Estimates for ideal, clean interfaces

Th2N2Te(101) covered by Cu(100)
functional: estimated r²SCAN+rVV10
remark: this method failed a lab check: work of separation
work per unit area to separate the interface into two free surfaces: 1.22 J/m^2

MoSe2(0001) covered by HfB2(11-20)
functional: estimated r²SCAN+rVV10
remark: this method failed a lab check: work of separation
work per unit area to separate the interface into two free surfaces: 0.82 J/m^2

ZnSe2(110) covered by AgI(110)
functional: estimated r²SCAN+rVV10
work per unit area to separate the interface into two free surfaces: 0.6 J/m^2

GaAsO4(01-12) covered by Ta5Si3(110)
functional: estimated r²SCAN+rVV10
remark: this method failed a lab check: work of separation
work per unit area to separate the interface into two free surfaces: 3.23 J/m^2

ThO2(111) with a Li(110) overlayer
functional: estimated r²SCAN+rVV10
remark: this method failed a lab check: a work of adhesion's change between two substrates
reversible work per unit area to separate the interface into two free surfaces: 0.74 J/m^2

Ni(111) on KBr(110) (rock salt structure)
functional: estimated r²SCAN+rVV10
remark: this method failed a lab check: a work of adhesion's change between two substrates
reversible work per unit area to separate the interface into two free surfaces: 0.52 J/m^2

Cu2O(111) covered by BiTi8O7(010)
functional: estimated r²SCAN+rVV10
remark: this method failed a lab check: work of separation
work per unit area to separate the interface into two free surfaces: 1.66 J/m^2

Co2MnGe(111) covered by PdTe2(0001)
functional: estimated r²SCAN+rVV10
work per unit area to separate the interface into two free surfaces: 2.71 J/m^2

YAlO3(100) covered by NaAlF4(010)
functional: estimated r²SCAN+rVV10
work per unit area to separate the interface into two free surfaces: 0.86 J/m^2

Al-ended Ti2AlC(0001) with a Pd(001) overlayer
functional: estimated r²SCAN+rVV10
remark: this method has passed no lab check, and failed one on pairs that react
reversible work per unit area to separate the interface into two free surfaces: 5.14 J/m^2

P63/mcm Hf5Ge3(10-10) on R-3 CaSnO3(10-14)
functional: estimated r²SCAN+rVV10
remark: this method failed a lab check: work of separation
work per unit area to separate the interface into two free surfaces: 3.17 J/m^2

I4/mmm Pt2Si(100) on P-3m1 SrZn2P2(10-11)
functional: estimated r²SCAN+rVV10
remark: this method failed a lab check: work of separation
work per unit area to separate the interface into two free surfaces: 1.53 J/m^2

P63/mmc Ho(10-10) on I4/mmm Ba3In2O6(001)
functional: estimated r²SCAN+rVV10
remark: this method failed a lab check: work of separation
work per unit area to separate the interface into two free surfaces: 2.19 J/m^2

β-W(110) covered by TiSi(110)
functional: estimated r²SCAN+rVV10
work per unit area to separate the interface into two free surfaces: 5.54 J/m^2

Cu3NbS4(100) covered by MgSc2S4(100)
functional: estimated r²SCAN+rVV10
work per unit area to separate the interface into two free surfaces: 0.59 J/m^2

RuO2(100) covered by TaMoN(001)
functional: estimated r²SCAN+rVV10
work per unit area to separate the interface into two free surfaces: 2.8 J/m^2

Au(110) covered by Mo3Al2C(100)
functional: estimated r²SCAN+rVV10
work per unit area to separate the interface into two free surfaces: 3.11 J/m^2

P42/mnm GeO2(100) on C2/m In2Si2O7(110)
functional: estimated r²SCAN+rVV10
work per unit area to separate the interface into two free surfaces: 0.41 J/m^2

Zr3AlN(001) covered by 1T'-MoTe2(001)
functional: estimated r²SCAN+rVV10
work per unit area to separate the interface into two free surfaces: 1.48 J/m^2

RuB2(110) with a Co(0001) overlayer
functional: estimated r²SCAN+rVV10
remark: this method has passed no lab check, and failed one on pairs that react
reversible work per unit area to separate the interface into two free surfaces: 4.06 J/m^2

Mo2C(010) covered by NbSe2(0001)
functional: estimated r²SCAN+rVV10
work per unit area to separate the interface into two free surfaces: 1.98 J/m^2

BaZnO2(0001) covered by Ba3As2O8(0001)
functional: estimated r²SCAN+rVV10
work per unit area to separate the interface into two free surfaces: 1.12 J/m^2

cubic CuI(110) covered by ZnCN2(110)
functional: estimated r²SCAN+rVV10
work per unit area to separate the interface into two free surfaces: 0.41 J/m^2

TiAl-ended Ti3AlC(111) with an Al(111) overlayer
functional: estimated r²SCAN+rVV10
remark: this method has passed no lab check, and failed one on pairs that react
reversible work per unit area to separate the interface into two free surfaces: 3.23 J/m^2

MgF2(100) covered by KO(010)
functional: estimated r²SCAN+rVV10
work per unit area to separate the interface into two free surfaces: 0.34 J/m^2

YVO4(100) with a Ti(0001) overlayer
functional: estimated r²SCAN+rVV10
remark: this method failed a lab check: a work of adhesion's change between two substrates
reversible work per unit area to separate the interface into two free surfaces: 2.9 J/m^2

Fe(110) covered by LiTl(110)
functional: estimated r²SCAN+rVV10
work per unit area to separate the interface into two free surfaces: 2.26 J/m^2

Ni3C(11-23) covered by Hf5Te4(110)
functional: estimated r²SCAN+rVV10
work per unit area to separate the interface into two free surfaces: 2.36 J/m^2

V(111) covered by HfSiS(001)
functional: estimated r²SCAN+rVV10
work per unit area to separate the interface into two free surfaces: 2.36 J/m^2

K(110) covered by Mo2GaC(0001)
functional: estimated r²SCAN+rVV10
work per unit area to separate the interface into two free surfaces: 1.11 J/m^2

N-ended Ti3AlN(111) with a Hf(0001) overlayer
functional: estimated r²SCAN+rVV10
remark: this method has passed no lab check, and failed one on pairs that react
reversible work per unit area to separate the interface into two free surfaces: 4.19 J/m^2

P6/mmm TiB2(0001) on P42/mnm IrO2(101)
functional: estimated r²SCAN+rVV10
work per unit area to separate the interface into two free surfaces: 6.78 J/m^2